ML-HSE06 predicts that triclinic AuF4Zn (space group P-1, no. 2) has an estimated E_gap of 3.0 eV.